Surrogate-model predictions

baddeleyite-type HfO2, K atom occupying a Hf site beside F at an O site / estimated HSE06 (remark: shallow levels aren't counted) / thermodynamic +2/+1 level above the valence band 0.61 eV